Estimates for ideal, clean interfaces

## R-3m CaCN2(01-12) on R-3m Cs2O(10-14)
ML-r²SCAN+rVV10 results
work of separation: 0.56 J/m²

## P63/mmc BaAgP(10-12) on P-3m1 Sm2O2S(0001)
ML-r²SCAN+rVV10 results
work of separation: 0.7 J/m²

## C2/m TaTe₂(20-1)/P6₃mc ZnO(0001)A stack
ML-r²SCAN+rVV10 results
remark: this method failed a lab check: work of separation
work of separation: 0.71 J/m²

## Au(111) on YPO4(100) (zircon structure)
ML-r²SCAN+rVV10 results
remark: this method failed a lab check: a work of adhesion's change between two substrates
work of separation: 0.62 J/m²

## P2₁/m ZrTe₃(001)/I-42d AgAlSe₂(101) stack
ML-r²SCAN+rVV10 results
remark: this method failed a lab check: work of separation
work of separation: 0.31 J/m²

## P4/nmm BiOI(001)/F-43m InSb(100) stack
ML-r²SCAN+rVV10 results
work of separation: 0.24 J/m²

## Fm-3m Cu(111) on I4/mcm Ni2B(101)
ML-r²SCAN+rVV10 results
work of separation: 3.64 J/m²

## I4/m Ta₄N₅(100)/P-31m InSiTe₃(0001) stack
ML-r²SCAN+rVV10 results
remark: this method failed a lab check: work of separation
work of separation: 1.33 J/m²

## P4₂/mnm IrO₂(110)/Pm-3m YZn(100) stack
ML-r²SCAN+rVV10 results
work of separation: 5.7 J/m²

## Pm-3m Fe₄N(100)/Fm-3m YH₂(111) stack
ML-r²SCAN+rVV10 results
work of separation: 2.28 J/m²

## Fm-3m Pt(111)/R3m Sb₂TeSe₂(0001) stack
ML-r²SCAN+rVV10 results
remark: this method failed a lab check: work of separation
work of separation: 1.34 J/m²

## P63/mmc GaS(0001) on Fm-3m K2Pt(111)
ML-r²SCAN+rVV10 results
work of separation: 0.29 J/m²

## Pm-3m NdCd(111)/Pnma GdAlO₃(110) stack
ML-r²SCAN+rVV10 results
remark: this method failed a lab check: work of separation
work of separation: 1.87 J/m²

## Fd-3m SrPd₂(111)/P2₁/c MoO₂(010) stack
ML-r²SCAN+rVV10 results
work of separation: 2 J/m²

## I-4 BAsO₄(100)/Pm-3m RbCaF₃(100) stack
ML-r²SCAN+rVV10 results
work of separation: 0.36 J/m²

## I41/amd Sn(100) on R-3c InF3(0001)
ML-r²SCAN+rVV10 results
remark: this method failed a lab check: work of separation
work of separation: 0.53 J/m²

## Fm-3m HfC(100) on Pm-3m SmRh(100)
ML-r²SCAN+rVV10 results
work of separation: 3.21 J/m²

## Y(0001)/monazite-structured LaPO₄(010) stack
ML-r²SCAN+rVV10 results
remark: this method failed a lab check: a work of adhesion's change between two substrates
work of separation: 0.98 J/m²

## P6₃/mmc V₂GaC(10-10)/F-43m GaSb(100) stack
ML-r²SCAN+rVV10 results
remark: this method failed a lab check: work of separation
work of separation: 1.35 J/m²

## I4/mcm Nb₅Si₃(100)/Fm-3m ZrB₁₂(100) stack
ML-r²SCAN+rVV10 results
work of separation: 4.84 J/m²

## Pnma Ni₂Ge(101)/P6₃/mmc Ti(0001) stack
ML-r²SCAN+rVV10 results
work of separation: 4.47 J/m²

## Pnnm RuP2(010) on Fm-3m KI(100)
ML-r²SCAN+rVV10 results
work of separation: 0.37 J/m²

## Fdd2 PtF₄(100)/P6₃/mmc MoSe₂(0001) stack
ML-r²SCAN+rVV10 results
work of separation: 0.65 J/m²

## Zn(0001) on Sn-ended SrSnO3(010) (orthorhombic perovskite structure)
ML-r²SCAN+rVV10 results
remark: this method failed a lab check: a work of adhesion's change between two substrates
work of separation: 1.23 J/m²

## Im-3m Mo(110)/Pnma Ir₂Si(100) stack
ML-r²SCAN+rVV10 results
work of separation: 5.28 J/m²

## Fm-3m Cu(100)/F-43m AlAs(110) stack
ML-r²SCAN+rVV10 results
remark: this method failed a lab check: work of separation
work of separation: 1.68 J/m²

## R-3 NaBiO₃(0001)/Pnma K₂SO₄(100) stack
ML-r²SCAN+rVV10 results
work of separation: 0.57 J/m²

## Fm-3m CrN(100)/C2/c CaGa₄O₇(100) stack
ML-r²SCAN+rVV10 results
work of separation: 2.48 J/m²

## P-6m2 LiPd(10-10)/P-6m2 NbN(10-11) stack
ML-r²SCAN+rVV10 results
work of separation: 3.36 J/m²

## R-3m Pt₃Te₄(0001)/Pnma PbBr₂(001) stack
ML-r²SCAN+rVV10 results
remark: this method failed a lab check: work of separation
work of separation: 0.26 J/m²

## Sr(111)/CuAl2-structured Mo₂B(101) stack
ML-r²SCAN+rVV10 results
remark: this method has passed no lab check, and failed one on pairs that react
work of separation: 2.26 J/m²

## I4/mcm Mo₅Si₃(100)/Cmcm InI(010) stack
ML-r²SCAN+rVV10 results
remark: this method failed a lab check: work of separation
work of separation: 1.48 J/m²